Estimates, from a fitted model

For each compound: ML-estimated Young modulus [GPa]; ML-estimated formation enthalpy [eV atom⁻¹]; ML-estimated heat conductivity [W/m·K]; ML-estimated melting point [K]
Al0.8Fe0.2N, 280 -1.33 18.0 2100
cubic Pd2.3Au1.7 (Fm-3m), 120 -0.08 75 1500
C3Co3Lu, 240 -0.21 16.2 1700
SmNaF4 (I41/a), 78 -3.99 3.81 1200
BrH7NO4, 19 -0.59 0.95 370
As2GeIr3Lu, 170 -0.62 3.92 1700
Ta0.135Nb0.405Fe0.3Al0.16, 240 -0.23 7.2 1800
Yb0.92Ni4As4.6Sn7.4, 110 -0.36 13.0 1100
orthorhombic C6Ir5 (Cmmm), 260 0.21 33.1 1700
Sr3Ge2Pb2, 50 -0.57 6.9 1200
MnNdNi4, 130 -0.28 16.9 1500
AlAuCr2, 150 -0.17 9.6 1600
Sm2Cr2Ta3, 90 0.04 3.96 1500
orthorhombic MnO5Pt2 (Cmcm), 160 -1.01 9.2 1500
Tl2Fe8O15, 160 -1.52 5.5 1500
Lu0.99Ca0.01CrO3, 270 -3.17 4.05 2600